| compound | theory | remark | mean cationic coordination number ⟨CN⟩ |
|---|---|---|---|
| Al0.72B0.2Si0.08O1.54 glass | ML-r2SCAN+rVV10 | a learned potential made the glass | 4.3 |
| Ti0.48Ta0.4La0.12O2.14 glass | ML-r2SCAN+rVV10 | a learned potential made the glass | 5.9 |
| Zr0.48Hf0.29La0.23O1.89 glass | ML-r2SCAN+rVV10 | a learned potential made the glass | 6.6 |
| Nb0.59Hf0.39Ti0.02O2.29 glass | ML-r2SCAN+rVV10 | a learned potential made the glass | 5.9 |